Estimates from a network trained on simulations for possibly hypothetical materials

Q: What does ML-r²SCAN+rVV10 give for amorphous Nb48Zr42Ti10 oxide (remark: a learned potential made the glass)?
A: The density is 4.87 g/cm³.

Task: estimate the ML-r²SCAN+rVV10 result for amorphous tin tungsten oxide (W/(Sn+W) = 0.25) (remark: a learned potential made the glass).
Answer: density 6.50 g/cm³

Task: estimate the ML-r²SCAN+rVV10 result for amorphous As-Te-Sb (27 at.% Te and 14 at.% Sb, balance As) (remark: a learned potential made the glass).
Answer: density 5.40 g/cm³

Q: What does ML-r2SCAN give for amorphous Zr45Co39Ni16 (remark: a learned potential made the glass)?
A: The density is 7.70 g/cm³.